Learned estimates of DFT results for materials that may not exist

crystal & symmetry & case & functional & energy to exchange two nearby atoms [eV] \\
\hline
KNi2Se2 & I4/mmm & Se and K on each other's sites, charge: 0 & ML-r2SCAN+rVV10 & 3.88 \\
Ca2ZnSnO5 & Cmc2_1, no. 36 & paired Zn-on-Sn and Sn-on-Zn antisites, charge: 0 & ML-r²SCAN & 0.75 \\
CoNi3 & Pm-3m, no. 221 & paired Co-on-Ni and Ni-on-Co antisites, charge: 0 & ML-r²SCAN & 0.13 \\
Ba2ThIrO6 & Fm-3m, no. 225 & paired Ir-on-Ba and Ba-on-Ir antisites, charge: 0 & ML-r²SCAN & 5.64 \\
Zr6Rh7Zn16 & P-43m, no. 215 & paired Zn-on-Rh and Rh-on-Zn antisites, charge: 0 & ML-r²SCAN & 0.30 \\
PrMnNi4 & F-43m, no. 216 & paired Mn-on-Ni and Ni-on-Mn antisites, charge: 0 & ML-r²SCAN & 0.40 \\
Fe2MnAl & Imm2, no. 44 & paired Mn-on-Fe and Fe-on-Mn antisites, charge: 0 & ML-r²SCAN & -0.06 \\
BeSe & F-43m & Be and Se on each other's sites, charge: 0 & ML-r²SCAN & 10.04 \\